Source of all values: a machine-learned model estimating the named method's output, not calculations or measurements. Some random noise has been added.

The entry for the Os(0001)/Ta<sub>2</sub>C(01-12) junction incorporating 11.0 C atoms per square nanometre (remark: not checked against measurements) records the ML-estimated DFT-r2SCAN relaxed film-substrate work of separation as 2.6 J m-2.
With the ML-estimated DFT-r2SCAN functional, the segregation energy per atom (most stable interface position minus a position inside the semiconductor) for interstitial Nb where Zn (hcp) meets Si(100) (remark: an idealized interface) works out to -0.7 eV.
For the pairing energy for neutral defects (positive if bound) of an interstitial Zn atom paired with a Ni-on-Sr substitution in tetragonal SrTiO₃ (I4/mcm), ML-estimated DFT-HSE06 yields 3.0 eV.
For reference, the ML-estimated DFT-r2SCAN segregation energy per atom (most stable interface position minus a position inside the semiconductor) for B at a site normally held by Si at the plane of contact between VN (rock salt) and Si(110) (remark: an idealized interface) is about -0.87 eV.
Modelling Mo(110) in contact with Co-terminated CoSi(111) across an interface containing Al at 7.0 atoms per nm² (remark: this method has passed no lab check, and failed one on pairs that react) with ML-estimated r²SCAN+rVV10, one finds that the interfacial work of separation is 3.5 J m-2.
With ML-estimated DFT-HSE06, the binding energy (drop in energy from two distant neutral defects to one neutral pair) for a complex of an adsorbed Zn atom and one Re atom in place of a host W atom at nearest-neighbour separation in 1L-WSe<sub>2</sub> is 1.4 eV.
Note on an extra Ag atom between lattice sites in the interfacial region of Ru (hcp)/Si(111) (remark: an idealized interface): segregation energy (minimum dopant energy over interface sites minus its energy within the semiconductor) with ML-estimated DFT-r2SCAN is about -2.1 eV.
